# Machine-learning estimates for known or invented materials

With ML-DD-RSH-CAM, we obtain for Sr on Rb's site in Rb3SmSb2 (space group Ia-3) (remark: further charges may be stable; 4f levels left out) a transition level above valence band (+1/0) of 2.14 eV.

Calculations on K on Ce's site in KLi2CeSb2 (space group P-3m1) with ML-r2SCAN+rVV10 with HSE06 band edges (remark: further charges may be stable) yield a transition level above valence band (+1/0) of 0.04 eV.

Calculations on a Cl_O center in RaCa₄Au₂O₈ (space group #139) with ML-DD-RSH-CAM (remark: further charges may be stable) yield a transition level above valence band (+1/0) of 2.76 eV.

Calculations on a Sn_Mg center in MgZnSe₂ (space group #31) with ML-r2SCAN+rVV10 with HSE06 band edges (remark: further charges may be stable) yield a transition level above valence band (+1/0) of 1.51 eV.